compound  space group  method  result
TbRhGa2  Cmcm  ML-r²SCAN  states at the Fermi level 0.594 per eV per atom
monoclinic CaGa₂O₄  C2, no. 5  ML-r²SCAN  largest longitudinal d 12.1 pC/N